A fitted model's guesses for real and hypothetical materials.

ML-DD-RSH-CAM gives a $\mathrm{V_{O}}$ center in AgNbO$_{3}$ (R3c, no. 161) (remark: further charges may be stable) a transition level above valence band (+1/0) of 3.13 eV. ML-r2SCAN predicts that Pb in Pd at 550 K has a free energy of segregation to grain boundaries of -0.35 eV. ML-r2SCAN gives a-Co$_{68}$Sc$_{12}$B$_{20}$ (remark: a learned potential made the glass) a density of 7.22 g/cm³. ML-HSE06 predicts that Y3Si6N11 (P4bm) has an electronic permittivity of 4.59.